{"formula": "CdSTe (31.25% Te)/InAlSb (12.5% In) heterostructure, coherently strained to (110)-oriented InAs", "xc": "ML-HSE06 + SOC", "remark": "this method failed a lab check", "barrier height for electrons going from CdS0.6875Te0.3125 to In0.125Al0.875Sb [eV]": 1.1}
{"formula": "CdS0.0625Se0.3125Te0.625/CdTe on CdTe(001)", "xc": "ML-HSE06 + SOC", "remark": "this method failed a lab check", "barrier height for electrons going from CdS0.0625Se0.3125Te0.625 to CdTe [eV]": 0.3}
{"formula": "Al0.625Ga0.375As0.375P0.625/AlAs0.5P0.5 on InP(001)", "xc": "ML-HSE06 + SOC", "remark": "this method failed a lab check", "barrier height for electrons going from Al0.625Ga0.375As0.375P0.625 to AlAs0.5P0.5 [eV]": -0.1}
{"formula": "Al0.875Ga0.125P0.8125Sb0.1875/ZnSeTe (31.25% Te) heterostructure, coherently strained to (110)-oriented GaAs", "xc": "ML-HSE06 + SOC", "remark": "this method failed a lab check", "barrier height for electrons going from Al0.875Ga0.125P0.8125Sb0.1875 to ZnSe0.6875Te0.3125 [eV]": 0.2}
{"formula": "SiGe (87.5% Ge)/Al0.8125Ga0.1875As0.1875P0.8125 heterostructure, coherently strained to (001)-oriented GaP", "xc": "ML-HSE06 + SOC", "remark": "this method failed a lab check", "barrier height for electrons going from Si0.125Ge0.875 to Al0.8125Ga0.1875As0.1875P0.8125 [eV]": -0.3}
{"formula": "In0.0625Ga0.9375As0.625Sb0.375/Al0.625Ga0.375As0.25Sb0.75 heterostructure, coherently strained to (001)-oriented InP", "xc": "ML-HSE06 + SOC", "remark": "this method failed a lab check", "barrier height for electrons going from In0.0625Ga0.9375As0.625Sb0.375 to Al0.625Ga0.375As0.25Sb0.75 [eV]": 0.6}
{"formula": "AlGaSb (12.5% Al)/Zn0.5Cd0.1875Mg0.3125Te heterostructure, coherently strained to (110)-oriented ZnTe", "xc": "ML-HSE06 + SOC", "remark": "this method failed a lab check", "barrier height for electrons going from Al0.125Ga0.875Sb to Zn0.5Cd0.1875Mg0.3125Te [eV]": 0.5}
{"formula": "Si0.15625Ge0.84375/Si0.90625Sn0.09375 on GaSb(001)", "xc": "ML-HSE06 + SOC", "remark": "this method failed a lab check", "barrier height for electrons going from Si0.15625Ge0.84375 to Si0.90625Sn0.09375 [eV]": -0.2}
{"formula": "CdTe/CdSe0.5625Te0.4375 on MgTe(001)", "xc": "ML-HSE06 + SOC", "remark": "this method failed a lab check", "barrier height for electrons going from CdTe to CdSe0.5625Te0.4375 [eV]": -0.4}
{"formula": "Al0.6875Ga0.3125As0.5625P0.4375/Al0.8125Ga0.1875P on GaP(001)", "xc": "ML-HSE06 + SOC", "remark": "this method failed a lab check", "barrier height for electrons going from Al0.6875Ga0.3125As0.5625P0.4375 to Al0.8125Ga0.1875P [eV]": -0.1}
{"formula": "AlAs/In0.5Ga0.5As0.75P0.25 heterostructure, coherently strained to (001)-oriented InP", "xc": "ML-HSE06 + SOC", "remark": "this method failed a lab check", "barrier height for electrons going from AlAs to In0.5Ga0.5As0.75P0.25 [eV]": -0.5}
{"formula": "In0.875Al0.125As/GaSb on InP(001)", "xc": "ML-HSE06 + SOC", "remark": "this method failed a lab check", "barrier height for electrons going from In0.875Al0.125As to GaSb [eV]": 0.9}